Machine-learning estimates, not calculations

Q: What does ML-predicted DFT-r2SCAN give for vanadium hopping between interstitial positions in zinc-blende CdTe in F-43m, no. 216 (doubly positive)?
A: The migration barrier is 0.96 eV.

Task: estimate the estimated r2SCAN result for I migration by the vacancy mechanism in SiC in P63mc (4H, on Si's site, paired with a vacancy of Si, charge -2).
Answer: migration enthalpy 3.74 eV

Q: What does surrogate HSE06 give for the Mo_Zn-V_Zn pair in charge state -2 in ZnS in F-43m (zinc-blende)?
A: The migration barrier is 1.72 eV.

Q: What does surrogate r2SCAN give for the -1 state of Ag atom at an interstitial site in HfSiO4 (zircon-type)?
A: The migration barrier is 0.22 eV.

Q: What does ML-r2SCAN give for the -1 state of B on interstitial sites in GeO2 in P3121 (α-quartz)?
A: The migration energy is 2.18 eV.

Task: estimate the surrogate r2SCAN result for vacancy-mediated Cl_O (V_O partner) with charge -1 in θ-Al2O3.
Answer: diffusion barrier 4.72 eV